A fitted model's guesses for possibly hypothetical materials (not calculations)

β-Al0.25In0.5Ga1.25O3/β-Ga2O3 (substrate: β-Ga2O3(010)) | an ML model of a dielectric-dependent hybrid + spin-orbit coupling (remark: this method failed a lab check) | conduction band step from the first layer to the second layer 0.31 eV
SmPtGa (Pnma) | ML-HSE (remark: 4f levels left out) | estimated bandgap 0.00 eV
LaGeBi2 (Pmma, no. 51) | ML-r²SCAN | compression modulus 54 GPa
ZrO2 with a crystalline Ni3Tl overlayer | ML-r²SCAN (remark: a learned potential made the glass) | W_sep (unrelaxed) 0.87 J/m²
amorphous 84.9HfO2–7.5Al2O3–7.5MgO (mol%) | ML-r2SCAN+rVV10 (remark: a learned potential made the glass) | ρ 8.54 g/cm^3
TiMgAg2Se4 (P-4n2, no. 118) | ML-r²SCAN | me* 2.38 m_0
Ti2N contact on GaN (000-1) | ML-r2SCAN with HSE06 band edges (remark: this method failed a lab check) | n-type SBH 0.76 eV
GaBaBS4 (P4/nbm, no. 125), Fe_{Ga} center | ML-HSE (remark: further charges may be stable) | acceptor ionization energy (1-/0) 1.91 eV
Ir2SnO7 (P21/c, no. 14) | ML-r2SCAN+rVV10 | estimated bandgap 0.00 eV
Bi2OTe2 (P21/c, no. 14), V_{Te} center | ML-DD-RSH-CAM (remark: further charges may be stable) | trap level Et − Ev (0/1+) 0.77 eV
KLiNiPO4F (P21/c, no. 14) | ML-r2SCAN+U (remark: without LO-TO splitting) | highest phonon wavenumber at q = 0 (without LO–TO splitting) 1135 cm-1
C17H12Br2N4O2S (P-1) | ML-r2SCAN+rVV10 | hole effective mass mp* 8.3 m_0
V3NbC2(120) surface (Imma, no. 74) | ML-r2SCAN+rVV10 | surface energy σ 3.10 J/m²
Cr (Im-3m), dilute Hf solute | ML-r²SCAN | dissolution energy from the elemental solute 1.44 eV
Mg2Y contact on Si (110) | ML-r2SCAN with HSE06 band edges (remark: this method failed a lab check) | n-type SBH 0.35 eV
Bi(0001) on BaF2(110) (fluorite structure) | ML-r2SCAN+rVV10 (remark: this method failed a lab check) | separation work 0.19 J/m²
β-Al0.75In0.25GaO3/β-Al1.25Ga0.75O3 (substrate: β-Al0.75Ga1.25O3(−201)) | an ML model of a dielectric-dependent hybrid + spin-orbit coupling (remark: this method failed a lab check) | conduction band step from the first layer to the second layer 0.57 eV
amorphous Ga16Ge60S24 | ML-r2SCAN+D3 (remark: a learned potential made the glass) | energy of formation -0.23 eV atom⁻¹
NiLaSe(10-13) surface (P63/mmc, no. 194) | ML-GGA-PBEsol | surface energy σ 0.92 J/m²
KTa0.5Sb0.5O3/KTa0.5Nb0.5O3 (substrate: SrTiO3(001)) | an ML model of a dielectric-dependent hybrid + spin-orbit coupling (remark: this method failed a lab check) | conduction band step from the first layer to the second layer -1.65 eV
amorphous SiO2/HfO2 stack with an oxide layer whose cations are 50% barium and 50% calcium | ML-r²SCAN (remark: a learned potential made the glass; this method failed a lab check; the HfO2 is largely crystalline) | threshold voltage shift -1.181 V
monolayer phosphorene on Ir(110) | ML-r2SCAN+rVV10 with HSE06 band edges (remark: this method failed a lab check) | n-type SBH 0.52 eV
HfSiO4 with a MgNi overlayer, interfacial oxygen 2 nm⁻² | ML-r²SCAN (remark: a learned potential made the glass) | W_sep (unrelaxed) 1.90 J/m²
RuFeTi6 (I4/mmm, no. 139) | ML-r²SCAN | bulk resistivity at room temperature 44.2 μΩ cm